Predictions of a model fitted to DFT for possibly hypothetical materials (not simulated directly).

N on the O site in Bi(HSeO₃)(SeO₃) (Cc) (optimal growth conditions for forming the defect) was studied in ML-r2SCAN+rVV10 with HSE06 band edges (remark: further charges may be stable), where its midgap formation energy equals 3.0 eV.
The (111) surface of Cs2HgPo (Cmmm) (from the bulk band edges) was studied in ML-r²SCAN, where its ionization potential equals 3.3 eV.